Y7ScO12 (space group C2/c) was studied in ML-r2SCAN, where its vibrational free energy at 600 K equals -52 meV per atom.

Within ML-r2SCAN+rVV10, K2CaUTe4 (space group P2/m) is found to have a vibrational free energy at 600 K of -233 meV per atom.

VNiS (space group Pnma) was studied in ML-r2SCAN, where its vibrational free energy at 600 K equals -90 meV per atom.

MgZn4Sb2Te4 (space group C2/c) was studied in ML-r2SCAN+rVV10, where its vibrational free energy at 600 K equals -209 meV per atom.

Ba2PdScO6 (space group P2_1/c) was studied in ML-r2SCAN, where its vibrational free energy at 600 K equals -84 meV per atom.

Y3LuFe12Ge7 (space group C2/m) was studied in ML-r2SCAN, where its vibrational free energy at 600 K equals -142 meV per atom.

Within ML-r2SCAN+rVV10, Sr8P5Br (space group I-4) is found to have a vibrational free energy at 600 K of -184 meV per atom.

Within ML-r2SCAN+rVV10, Sn7PWOF25 (space group Cmc21) is found to have a vibrational free energy at 600 K of -112 meV per atom.

Within ML-r2SCAN, MnRh3Al4 (space group P4/mmm) is found to have a vibrational free energy at 600 K of -97 meV per atom.

Fe5ZnP (space group P4/mmm) was studied in ML-r2SCAN, where its vibrational free energy at 600 K equals -115 meV per atom.

Within ML-r2SCAN+rVV10, Pr2TeS2 (space group Immm) is found to have a vibrational free energy at 600 K of -190 meV per atom.

Rb2NaTaS4 (space group P-1) was studied in ML-r2SCAN+rVV10, where its vibrational free energy at 600 K equals -185 meV per atom.

MgBa2F6 (space group P4_2/mnm) was studied in ML-r2SCAN, where its vibrational free energy at 600 K equals -122 meV per atom.

Li4MgGe2O6 (space group C2) was studied in ML-r2SCAN, where its vibrational free energy at 600 K equals -28 meV per atom.

Within ML-r2SCAN, SnRh2 (space group Fd-3m) is found to have a vibrational free energy at 600 K of -175 meV per atom.

CrCo9Sb4O22 (space group P2_1/c) was studied in ML-r2SCAN+U, where its vibrational free energy at 600 K equals -36 meV per atom.

Within ML-r2SCAN, BaPbHf2(BO3)4 (space group R32) is found to have a vibrational free energy at 600 K of -20 meV per atom.

Within ML-r2SCAN, ScPdSb (space group F-43m) is found to have a vibrational free energy at 600 K of -161 meV per atom.

Cu2SrSiO2S2 (space group P-1) was studied in ML-r2SCAN, where its vibrational free energy at 600 K equals -103 meV per atom.

Within ML-r2SCAN+rVV10, KCeAuS3 (space group Cmcm) is found to have a vibrational free energy at 600 K of -179 meV per atom.

Within ML-r2SCAN+U, Zn2NiI2Br4O18 (space group P-3m1) is found to have a vibrational free energy at 600 K of -63 meV per atom.

Within ML-r2SCAN, Sr2MoO3F4 (space group Cc) is found to have a vibrational free energy at 600 K of -87 meV per atom.

CuAlCr4Po8 (space group F-43m) was studied in ML-r2SCAN, where its vibrational free energy at 600 K equals -209 meV per atom.

Within ML-r2SCAN, Hf4N3 (space group R-3m) is found to have a vibrational free energy at 600 K of -84 meV per atom.